Surrogate-model predictions

Q: What does ML-estimated HSE06 give for the Li_i defect and W substituting for Hf side by side in m-HfO2?
A: The binding energy (positive if they attract) (W_Hf(-1) + Li_i(+1) → W_Hf–Li_i(0)) is 0.55 eV.

Q: What does estimated r2SCAN give for diffusing C interstitials with charge -1 in ZnSe (F-43m) (zinc-blende)?
A: The migration enthalpy is 0.82 eV.

Q: What does ML-predicted r2SCAN give for the +1 state of mobile interstitial Pt in zinc-blende InP?
A: The migration barrier is 0.68 eV.

Task: estimate the ML-estimated HSE06 result for Sn at a Ge site paired with an extra, interstitial K atom in germanium.
Answer: reaction energy gain for Sn_Ge(0) + K_i(+1) → Sn_Ge–K_i(+1) 0.06 eV

Q: What does ML-predicted HSE06 give for a nearest-neighbor pair of antimony in place of one yttrium atom and substitutional magnesium on the yttrium sublattice in cubic Y2O3 (Ia-3)?
A: The pair binding energy for a Fermi level at the conduction band's bottom is -0.21 eV.

Q: What does ML-estimated r2SCAN give for B interstitial [+3] in Si3N4 (P63/m) (β-phase)?
A: The migration barrier is 0.74 eV.

Q: What does ML-r2SCAN give for mobile interstitial Te, q = 0 in wurtzite BeO?
A: The migration enthalpy is 1.37 eV.

Q: What does ML-HSE06 give for interstitial H next to interstitial H in MgO (Fm-3m) (remark: shallow levels aren't counted)?
A: The ε(+2/0) − E_V is 3.77 eV.

Task: estimate the estimated HSE06 result for a complex of an O_Si substitution and an extra, interstitial C atom in diamond cubic Si (Fd-3m).
Answer: binding energy (positive if they attract) (O_Si(0) + C_i(0) → O_Si–C_i(0)) 3.1 eV

Task: estimate the surrogate HSE06 result for Be replacing a Zr atom next to N at an O site in monoclinic ZrO2 (P21/c) (remark: shallow levels aren't counted).
Answer: transition level above valence band (+1/0) 2.62 eV

Q: What does estimated HSE06 give for the C_Te-F_Te pair in zinc-blende CdTe (F-43m) (remark: shallow levels aren't counted)?
A: The +1/-1 thermodynamic level below the CBM is 1.2 eV.

Task: estimate the surrogate HSE06 result for a nearest-neighbor pair of Zn substituting for Si and a Si_Ge substitution in SiGe, ordered as zinc blende (the real alloy is random).
Answer: charge-neutral pair binding energy 0.57 eV

Q: What does estimated HSE06 give for the nearest-neighbour pair of the Fe interstitial and the P-on-Si substitution in α-quartz SiO2 (remark: shallow levels aren't counted)?
A: The thermodynamic charge transition level (+1/0) from the valence band is 5.47 eV.

Q: What does ML-predicted HSE06 give for a P_O substitution paired with Zr at an Al site in α-Al2O3 (R-3c) (remark: shallow levels aren't counted)?
A: The +6/+5 level, VBM-referenced is 0.33 eV.

Q: What does ML-predicted HSE06 give for the nearest-neighbour pair of an extra N atom between lattice sites and a single Al atom replacing Hf in HfZrO4 (Pc) (an ordered alloy)?
A: The binding energy (positive if they attract) (Al_Hf(-1) + N_i(-1) → Al_Hf–N_i(-2)) is 0.15 eV.

Q: What does ML-predicted HSE06 give for Be on La's site next to P on Al's site in rhombohedral perovskite LaAlO3?
A: The binding energy of the pair in charge state +1 is 0.76 eV.